Estimates, from a fitted model

Each compound, then its ML-estimated Young's modulus [GPa]
Hf3InGaP is 172
Al0.8Fe0.5056Co5.8144W0.88 is 276
TiHfV is 87
Cd2Te3P2O13 is 72
Au2Pb0.9034Bi0.0476 is 60
Y2C2O7 is 140
Nb2S6Sr is 57
EuYPd2 is 66
Ti0.94Ta0.06C0.98 is 464
SrSm2Ga2O7 is 206
SiC1.017Ga0.003B0.012 is 422
NbP2 is 280
Ti0.54Ta0.22Mn0.2352Sc0.0048C is 431
Br2O5 is 28.3
La2Ti1.9Co15.1 is 131
Gd2BaAl2O7 is 227